Cd4 S5 Zn1 (space group R3m) / ML-DFT (r2SCAN) (remark: without LO-TO splitting) / highest optical phonon frequency at Γ: 318 cm^-1
In1 Na1 S3 Zn1 (space group Pmn2_1) / ML-DFT (r2SCAN) (remark: without LO-TO splitting) / highest optical phonon frequency at Γ: 347 cm^-1
K2 O5 S2 (space group P2_1/m) / ML-DFT (r2SCAN) (remark: without LO-TO splitting) / highest optical phonon frequency at Γ: 1172 cm^-1
O5 Os1 Tl2 (space group C2/c) / ML-DFT (r2SCAN) (remark: without LO-TO splitting) / highest optical phonon frequency at Γ: 821 cm^-1
Li2 Te3 Ti1 (space group C2/m) / ML-DFT (r2SCAN) (remark: without LO-TO splitting) / highest optical phonon frequency at Γ: 290 cm^-1
As4 Ba3 Rb2 Zn2 (space group P-3m1) / ML-r²SCAN+rVV10 (remark: without LO-TO splitting) / highest optical phonon frequency at Γ: 202 cm^-1
Li3 Nd1 O8 P2 (space group P-1) / ML-DFT (r2SCAN) (remark: without LO-TO splitting) / highest optical phonon frequency at Γ: 1117 cm^-1
In1 Se3 Si1 (space group R-3) / ML-DFT (r2SCAN) (remark: without LO-TO splitting) / highest optical phonon frequency at Γ: 524 cm^-1
scandium orthotantalate (ScTaO4) (space group Pbcn) / ML-r²SCANh (remark: without LO-TO splitting) / highest optical phonon frequency at Γ: 861 cm^-1
F6 Tl2 Zr1 (space group I-42d) / ML-DFT (r2SCAN) (remark: without LO-TO splitting) / highest optical phonon frequency at Γ: 538 cm^-1
Bi8 Mg1 Mn4 O27 S2 (space group Pm) / ML-r²SCANh (remark: without LO-TO splitting) / highest optical phonon frequency at Γ: 1047 cm^-1
O6 U1 W1 (space group R-3) / ML-r²SCAN+U (remark: without LO-TO splitting) / highest optical phonon frequency at Γ: 963 cm^-1